Crystal & Space group & Functional & Elastic constant (C66) [GPa] \\
\hline
LiB$_{20}$N$_{20}$ & P4/nmm & ML-DFT-r2SCAN & 171.9 \\